Predictions of a model fitted to DFT for possibly hypothetical materials

With ML-r2SCAN meta-GGA, we obtain for TbFe₂Be₂ [#139] a hydrostatic bulk modulus of 94 GPa.